# Learned estimates of DFT results for possibly hypothetical materials

1. ZnSnHf2O6 in P-1, #2, calculated at 300 K: ML-r2SCAN four phonon percent of heat carrying phonons scattering 15
2. interface of Zn0.3125Hg0.6875S with In0.25Ga0.75As0.3125P0.6875, (001) orientation, at the in-plane lattice constant of InAs: ML-HSE06+SOC estimated second layer's gap 0.52 eV